Estimated by a model fitted to DFT

P6/mmm YB₂(10-11) on Pmmn RuB₂(001) by estimated r2SCAN+rVV10 -> interface separation energy 3.04 J/m2
R-3m KLaO₂(10-14) on Fddd Sc₂S₃(001) by estimated r2SCAN+rVV10 -> interface separation energy 0.95 J/m2
Ru(0001) coating on Mo₂C(110) by estimated r2SCAN+rVV10 (remark: this method has passed no lab check, and failed one on pairs that react) -> work of interfacial separation per unit area 4.56 J/m2
Pnnm OsSb₂(010) on F-43m ScNiBi(110) by estimated r2SCAN+rVV10 -> interface separation energy 1.84 J/m2
Fm-3m LuS(100) on Cmcm VB(010) by estimated r2SCAN+rVV10 -> interface separation energy 2.37 J/m2
Fm-3m ScSe(100) on Fd-3m LuIr₂(111) by estimated r2SCAN+rVV10 -> interface separation energy 2.67 J/m2
I4/mcm Hf₂Si(101) on Pnnm OsSb₂(010) by estimated r2SCAN+rVV10 (remark: this method failed a lab check: work of separation) -> interface separation energy 2.49 J/m2
P4/mmm FePt(100) on I-42m V₃S(110) by estimated r2SCAN+rVV10 -> interface separation energy 4.03 J/m2
Pd(111) coating on ZrC(110) by estimated r2SCAN+rVV10 (remark: this method has passed no lab check, and failed one on pairs that react) -> work of interfacial separation per unit area 4.5 J/m2
P4/nmm PbClF(001) on Fd-3m ZnCr₂O₄(100) by estimated r2SCAN+rVV10 -> interface separation energy 1.06 J/m2
Fm-3m Na₂Te(110) on Pnma SnS(100) by estimated r2SCAN+rVV10 -> interface separation energy 0.32 J/m2
P-3m1 AgScSe₂(10-12) on I4₁22 CdAs₂(100) by estimated r2SCAN+rVV10 -> interface separation energy 0.77 J/m2